Machine-learning estimates, not calculations

## P4/nmm Ta2Se(001) on I41md TaP(001)
ML-predicted r2SCAN+rVV10 results
separation work: 2.64 J m⁻²

## film of ZrRu(111) [Pm$\bar{3}$m] on Mg(0001) [P6$_{3}$/mmc]
ML-predicted r2SCAN+rVV10 results
separation work: 3.07 J m⁻²

## Fm-3m NiSi2(110) on P42/mnm TiO2(101)
ML-predicted r2SCAN+rVV10 results
remark: this method failed a lab check: work of separation
separation work: 0.96 J m⁻²

## film of Ti$_{3}$Se$_{4}$(10$\bar{1}$0) [P6$_{3}$/m] on NbFeSb(110) [F$\bar{4}$3m]
ML-predicted r2SCAN+rVV10 results
remark: this method failed a lab check: work of separation
separation work: 1.55 J m⁻²